Calculated results with some random noise added

Within approximate HSE06, N on the As site paired with the As vacancy in zinc-blende GaAs (remark: N_As–v_As can rearrange into a lower defect; v_As can rearrange into a lower defect) is found to have a stabilization energy of the pair in N_As(0) + v_As(+3) → N_As–v_As(+3) of 0.41 eV.

Within approximate HSE06, the first-neighbour pair formed by one Mg atom in place of a host Al atom and N on the O sublattice in theta-Al2O3 (C2/m) is found to have a fixed-charge binding energy (q = -1) of -0.2 eV.